La4NiO18Sn5 [P1, no. 1]
functional: ML-r2SCAN0
predicted energy band gap: 3.11 eV

CrF5Mn [C2/c, no. 15], (021) surface, from the bulk band edges
functional: ML-HSE
VBM depth below vacuum: 7.83 eV

Al3Be2La [P6/mmm, no. 191]
functional: ML-r²SCAN
bare plasma frequency ωpl: 5.03 eV

Li7O24Zr11 [C2/m, no. 12], neutral O vacancy defect, oxygen chemical potential at its upper limit
functional: ML-r²SCAN
formation energy E_f: 6.20 eV

Ba2LuGaSe5 [Cmc21]
functional: ML-r²SCAN
clamped-ion permittivity ε∞ computed with the r2SCAN functional: 5.99

Pb2Sc4HfO12 [P1], neutral O vacancy, O-rich
functional: ML-r²SCAN
formation energy E_f: 2.10 eV

AlCo5Ge6Mg3 [Imm2, no. 44]
functional: ML-r²SCAN
predicted energy band gap: 0.00 eV

Ag3Ta in contact with amorphous HfO2
functional: ML-r²SCAN
remark: a learned potential made the glass
work per unit area to separate the interface without relaxation: 0.79 J m⁻²

S31SeSn16 [R3m, no. 160], (0001) surface, from the bulk band edges
functional: ML-HSE
VBM depth below vacuum: 7.11 eV

interface of Zn0.125Mg0.875S0.8125Te0.1875 with In0.125Al0.875P0.5625Sb0.4375, strained to GaAs0.0625Sb0.9375 (001)
functional: ML-HSE06 with spin–orbit coupling
remark: this method failed a lab check
valence-band edge of Zn0.125Mg0.875S0.8125Te0.1875 above that of In0.125Al0.875P0.5625Sb0.4375: -1.32 eV

Mg8Hg8Si16SbAs31 [P1]
functional: ML-r²SCAN
modulus of elasticity in shear: 32.6 GPa

a-AgSbS (atomic ratio Ag:Sb:S = 6:57:37)
functional: ML-r2SCAN with HSE06's shift
remark: a learned potential made the glass; this method failed a lab check
predicted Eg (Tauc): 0.53 eV